Surrogate-model predictions

surrogate HSE06 gives a vacancy of Al next to interstitial Na in wurtzite AlN (P63mc) a pair binding energy ((V_Al–Na_i)[0] formed from V_Al[1-] + Na_i[1+], isolated defects minus complex) of 2.31 eV.
ML-predicted HSE06 gives Ag_Ga–Be_Ga in wurtzite gallium mononitride a pair binding energy (neutral pair from neutral constituents, isolated defects minus complex) of 0.71 eV.
ML-estimated HSE06 gives W on Hf's site next to interstitial O in HfO2 (Pca21) a pair binding energy (Fermi level at the host's own trapped hole's level, isolated defects minus complex) of -1.22 eV.
estimated HSE06 gives Pd on Si's site next to interstitial Be in diamond cubic Si (Fd-3m) a pair binding energy ((Pd_Si–Be_i)[1+] formed from Pd_Si[0] + Be_i[1+], isolated defects minus complex) of 1.17 eV.
ML-estimated HSE06 gives Y_Zr–Co_i in monoclinic zirconium(IV) oxide a pair binding energy (Fermi level at the host's own trapped hole's level, isolated defects minus complex) of 0.43 eV.
ML-HSE06 gives P_Al–Zr_Al in alpha-aluminum(III) oxide (R-3c) a pair binding energy (neutral pair from neutral constituents, isolated defects minus complex) of 1.55 eV.
ML-estimated HSE06 gives Be_Ge–Sc_Ge in zinc-blende SiGe (F-43m) (alloy with ordered site occupancy) a pair binding energy ((Be_Ge–Sc_Ge)[3-] formed from Be_Ge[2-] + Sc_Ge[1-], isolated defects minus complex) of -0.53 eV.
estimated HSE06 gives N_O–Y_Si in quartz (silicon(IV) oxide) (P3221) a pair binding energy ((N_O–Y_Si)[0] formed from N_O[0] + Y_Si[0], isolated defects minus complex) of 1.69 eV.